Properties predicted by machine learning for known or invented materials (not simulated directly).

[ML-HSE06 on a learned potential's paths] chalcopyrite BeGeP2, migration of the Be vacancy, ion charge: 2, path: the easiest: migration barrier Em = 2.2 eV
[ML-r2SCAN meta-GGA] Lu2Ti2B8MoN2 (No. 8): K0 = 247 GPa
[ML-HSE06 with spin-orbit coupling where it matters, averaged at 300 K, over all directions] CdBeSn2P4 (No. 82): direction-averaged hole mass from HSE06 = 0.4 m_e
[ML-r2SCAN with HSE06's shift] amorphous Si64La21Ca15 oxynitride with 38% N (remark: a learned potential made the glass; this method failed a lab check): estimated band gap energy by the Tauc method = 4.7 eV
[ML-r2SCAN meta-GGA] (101) La5Ti12Zn10Co2Cu7 surface (No. 123): surface energy σ = 1.5 J/m^2
[ML-r2SCAN+rVV10] 1L-MoSi2N4 supported on MoSi2 (110): unrelaxed work of adhesion = 0.4 J/m^2
[ML-r2SCAN meta-GGA] Ba3RhP2 (No. 62): free-carrier plasma frequency = 1.4 eV
[ML-r2SCAN meta-GGA] Sc2RhSn2 (C2/m): estimated electronic band gap = 0.0 eV
[ML-HSE06 hybrid DFT] Bi3ScO6 (Cmc21), (130) surface, from the bulk band edges: ionisation energy = 5.7 eV
[ML-r2SCAN with HSE06's shift] amorphous Si0.72Al0.21Zr0.07O0.453N0.962 (remark: a learned potential made the glass; this method failed a lab check): estimated band gap energy by the Tauc method = 3.8 eV
[ML-r2SCAN meta-GGA] Cu2FeAlSe4 (No. 121): K0 = 70 GPa
[ML-r2SCAN+rVV10] monolayer SnS2 on PdTe2: unrelaxed work of adhesion = 0.2 J/m^2
[ML-HSE06 hybrid DFT] MgSiO3 (No. 11): ε(0) = 6.2
[ML-r2SCAN meta-GGA] AgSn (No. 62), interchange of one Ag atom and one Sn atom, charge: 0: energy cost of swapping two nearby atoms = 0.6 eV
[ML-r2SCAN+rVV10] Ca3Cd2As4 (No. 1): estimated electronic band gap = 0.3 eV
[ML-r2SCAN with HSE06 band edges] Pb2ZrTiO6 (No. 99), Al dopant on a Zr site (AlZr), in the growth regime where the defect forms most readily (remark: further charges may be stable): defect formation energy with EF halfway between the VBM and CBM = 0.2 eV